Surrogate-model predictions

At the ML-r2SCAN+rVV10 level, a film of hexagonal Pd₂Si(11-21) on L12 VRh₃(111) shows an interfacial work of separation of 4.05 J m⁻².
According to ML-r2SCAN+rVV10, YB₂(10−11) with a La(001) overlayer (remark: this method has passed no lab check, and failed one on pairs that react) has an interfacial work of separation of 2.1 J m⁻².
According to ML-r2SCAN+rVV10, a film of hexagonal Pt₂Ge(11-21) on CsCl-type YbPd(111) has an interfacial work of separation of 2.95 J m⁻².
According to ML-r2SCAN+rVV10, a film of hexagonal BaAg₅(10-10) on trigonal Te(10-10) (remark: this method failed a lab check: work of separation) has an interfacial work of separation of 1.58 J m⁻².
According to ML-r2SCAN+rVV10, a film of α-Mg₃Sb₂(0001) on tetragonal Ca₄As₂O(101) has an interfacial work of separation of 1.28 J m⁻².
At the ML-r2SCAN+rVV10 level, a film of cubic YMg(111) on tetragonal YSi₂(103) shows an interfacial work of separation of 2.46 J m⁻².
According to ML-r2SCAN+rVV10, a film of hexagonal AlN(0001)A on hexagonal ZnO(0001)A has an interfacial work of separation of 2.82 J m⁻².
At the ML-r2SCAN+rVV10 level, a film of tetragonal Nb₄O₅(101) on hexagonal SrCuAs(10-10) (remark: this method failed a lab check: work of separation) shows an interfacial work of separation of 1.51 J m⁻².